Estimated by a model fitted to DFT

Compound; Method; Remark; Result
Cu3Au(111) coating on La-terminated La2SiO5(010); ML-estimated r2SCAN+rVV10; this method failed a lab check: a work of adhesion's change between two substrates; interfacial cleavage energy 0.9 J/m²
pyrite-type CuS2(100)/orthorhombic LaOS(201); ML-estimated r2SCAN+rVV10; this method failed a lab check: work of separation; work of separation (WoS) 0.6 J/m²
Fm-3m HfB12(100) on P4132 Ta3Al2C(100); ML-estimated r2SCAN+rVV10; -; work of separation (WoS) 5.13 J/m²
tetragonal FePt(100)/cubic BaO(100); ML-estimated r2SCAN+rVV10; this method failed a lab check: work of separation; work of separation (WoS) 0.99 J/m²
perovskite CaSnO3(010)/cubic SiGe(110); ML-estimated r2SCAN+rVV10; -; work of separation (WoS) 2.45 J/m²
zinc-blende ZnTe(111)A/monoclinic Ga4GeO8(20-1); ML-estimated r2SCAN+rVV10; -; work of separation (WoS) 0.92 J/m²
C40 NbGe2(0001)/tetragonal Ta2Si(112); ML-estimated r2SCAN+rVV10; -; work of separation (WoS) 3.8 J/m²
hexagonal VP(10-10)/orthorhombic CuTe(001); ML-estimated r2SCAN+rVV10; -; work of separation (WoS) 0.46 J/m²